ML estimates for known or invented materials (not calculations)

ML-r2SCAN predicts that the (110) surface of TiTlBi3O8 in Cm has an E_vac − E_VBM of 5.59 eV.
ML-r2SCAN+rVV10 with HSE06 band edges predicts that R3m MoS2(0001) on Fd-3m Ge(110), fit 3 has a valence band offset ΔEv (positive if lower in Ge) of -0.74 eV.
ML-r2SCAN+rVV10 gives a-Si0.464C0.536:H (16 at.% H, density 2.694 g/cm³) (remark: a learned potential made the glass) a formation energy relative to the pure elements of 0.09 eV/atom.
ML-r2SCAN gives Hf3Po3N4O6 in Cmcm a predicted Eg of 1.42 eV.
ML-r2SCAN with HSE06 band edges predicts that AuIn2/6H-SiC(0001) (remark: this method failed a lab check) has a ΦBn of 1.12 eV.
ML-r2SCAN+U predicts that BaBi3Sc3TiO12 in R3 has an effective mass of electrons of 1.81 mₑ.
ML-r2SCAN gives Cr3CoS in P2_1/m an E_f of -0.16 eV/atom.
ML-r2SCAN predicts that WB2/Si(111) has an interfacial energy of 1.61 J/m^2.